Properties predicted by machine learning for real and hypothetical materials:

[an ML model of a learned potential] a-(SiO2)0.74(TiO2)0.26: ρ_mass = 2.46 g/cm3
[an ML model of a learned potential] amorphous Si43Ta35La12Al10 oxynitride with 21% N: ρ_mass = 5.05 g/cm3
[an ML model of a learned potential] amorphous Si63Al25Y12 oxynitride with 36% N: ρ_mass = 3.08 g/cm3
[an ML model of a learned potential] amorphous Mg42Si30Al18Ti10 oxide: ρ_mass = 2.81 g/cm3
[an ML model of a learned potential] a-(Al2O3)0.458(Y2O3)0.208(TiO2)0.183(SiO2)0.15: ρ_mass = 3.63 g/cm3
[an ML model of a learned potential] a-Ga2Sb57Te41: ρ_mass = 6.09 g/cm3
[an ML model of a learned potential] a-Ge27Si11Te62: ρ_mass = 4.95 g/cm3
[an ML model of a learned potential] a-Sb16Se84: ρ_mass = 4.61 g/cm3
[an ML model of a learned potential] a-Si16S84: ρ_mass = 1.82 g/cm3
[an ML model of a learned potential] a-Si0.7Ta0.28Y0.02O1.944N0.124: ρ_mass = 3.68 g/cm3
[an ML model of a learned potential] a-Ge20Si17Te63: ρ_mass = 4.74 g/cm3
[an ML model of a learned potential] a-Si10As3Te76Se11: ρ_mass = 5.15 g/cm3